Estimates, from a fitted model

For the model, NiH$_2$S$_{0.05}$Se$_{0.95}$O$_5$ gets an ML-estimated band gap E_g of 3.83 electronvolts.
For the model, Ni0.7Mg0.3Cr2O4 gets an ML-estimated band gap E_g of 2.30 electronvolts.
For the model, NaMg2HgSCl4 gets an ML-estimated band gap E_g of 3.72 electronvolts.
For the model, NaCoAsO4 gets an ML-estimated band gap E_g of 3.10 electronvolts.
For the model, AlGaSe$_3$ gets an ML-estimated band gap E_g of 2.68 electronvolts.
For the model, CuNbTl$_2$S$_4$ gets an ML-estimated band gap E_g of 2.18 electronvolts.
For the model, Cs2NaCu2BiBr10 gets an ML-estimated band gap E_g of 1.39 electronvolts.
For the model, Co0.9Fe0.1Se (C2/c) gets an ML-estimated band gap E_g of 0.14 electronvolts.
For the model, BaAg2PbS4 gets an ML-estimated band gap E_g of 1.82 electronvolts.
For the model, NaIn$_{0.87}$Fe$_{0.13}$O$_2$ gets an ML-estimated band gap E_g of 2.80 electronvolts.
For the model, VCl gets an ML-estimated band gap E_g of 1.44 electronvolts.
For the model, Tl$_2$Sn$_{15}$S$_{19}$ gets an ML-estimated band gap E_g of 1.22 electronvolts.